According to ML-r2SCAN+rVV10, ZrHg(100) [No. 123] has a work function of 4.10 eV.
At the ML-r2SCAN with HSE06 band edges level, a vacant tin site (Va$_\text{Sn}$) in Ta$_{2}$RuPtSn$_{2}$ [No. 122] (in the growth that favours it most) (remark: further charges may be stable) shows a formation energy with Fermi level in mid gap of 4.65 eV.
According to ML-r2SCAN, the (10-10) surface of AcMg6Au4 [P-6m2] has a surface energy of 0.94 J/m2.
According to ML-r2SCAN, Cd$_{3}$Si$_{2}$Ag$_{6}$GeSe$_{12}$(121) [No. 82] has a surface energy of 0.38 J/m2.
At the ML-r2SCAN level, the C$_{49}$-TiSi$_{2}$/aluminum nitride (000$\bar{1}$) interface shows an interface energy of 2.11 J/m².
According to ML-r2SCAN, SrAg$_{5}$In [No. 62] has an energy of formation of -0.19 eV/atom.
According to an ML model of the study of a defect (r2SCAN, against HSE06's band edges), an yttrium atom occupying a lead lattice site (Y$_\text{Pb}$) in ZrPbO$_{4}$ [No. 65] (remark: further charges may be stable) has a defect's formation energy in mid-gap, under the growth that favours it of 1.38 eV.
At the ML-r2SCAN level, Be$_{2}$W$_{3}$O$_{8}$ [No. 76] shows a static permittivity of 12.6.